| Compound | Theory | Remark | Barrier height for electrons going from the first layer to the second layer [eV] |
|---|---|---|---|
| Zn0.25Mg0.75S0.75Se0.25/germanium heterostructure on GaAs(001) | ML-HSE06+SOC | this method failed a lab check | -0.30 |
| InxAl1−xP (x = 0.5)/In0.125Al0.125Ga0.75As0.8125Sb0.1875 heterostructure on GaAs(001) | ML-HSE06+SOC | this method failed a lab check | -0.11 |
| Al0.375Ga0.625As0.9375P0.0625/AlxGa1−xAs (x = 0.4375) heterostructure on AlAs0.3125P0.6875(001) | ML-HSE06+SOC | this method failed a lab check | -0.04 |
| InxGa1−xAs (x = 0.625)/Al0.5625Ga0.4375As0.125Sb0.875 heterostructure on InP(001) | ML-HSE06+SOC | this method failed a lab check | 1.01 |
| GaAs/AlSb on InP(001) | ML-HSE06+SOC | this method failed a lab check | 0.63 |
| InxGa1−xAs (x = 0.3125)/AlAs1−xSbx (x = 0.9375) heterostructure on GaSb(001) | ML-HSE06+SOC | this method failed a lab check | 1.31 |
| Al0.8125Ga0.1875P0.8125Sb0.1875/InAs1−xPx (x = 0.875) heterostructure on GaAs(001) | ML-HSE06+SOC | this method failed a lab check | -0.14 |
| Al0.8125Ga0.1875As0.9375Sb0.0625/gallium arsenide heterostructure on Sn(001) | ML-HSE06+SOC | this method failed a lab check | -0.45 |
| Al0.0625Ga0.9375As0.375P0.625/AlAs1−xPx (x = 0.6875) heterostructure on GaAs(110) | ML-HSE06+SOC | this method failed a lab check | -0.30 |
| Si1−xGex (x = 0.1875)/In0.125Al0.6875Ga0.1875As0.375P0.625 heterostructure on Si0.4375Ge0.5625(001) | ML-HSE06+SOC | this method failed a lab check | 0.36 |
| InxGa1−xSb (x = 0.125)/AlAs1−xSbx (x = 0.875) heterostructure on In0.4375Al0.5625Sb(001) | ML-HSE06+SOC | this method failed a lab check | 0.60 |
| InxGa1−xAs (x = 0.25)/InxAl1−xAs (x = 0.4375) heterostructure on Al0.25Ga0.75Sb(001) | ML-HSE06+SOC | this method failed a lab check | 0.60 |
| Si1−xGex (x = 0.25)/Si1−xGex (x = 0.96875) heterostructure on GaAs(001) | ML-HSE06+SOC | this method failed a lab check | 0.52 |
| MgS1−xTex (x = 0.1875)/In0.4375Ga0.5625As0.75Sb0.25 heterostructure on Zn0.625Cd0.375Se(001) | ML-HSE06+SOC | this method failed a lab check | -0.96 |
| In0.9375Al0.0625As/InP0.6875Sb0.3125 on GaSb(001) | ML-HSE06+SOC | this method failed a lab check | 0.32 |
| cadmium selenide/In0.0625Al0.0625Ga0.875Sb heterostructure on InP(001) | ML-HSE06+SOC | this method failed a lab check | 0.89 |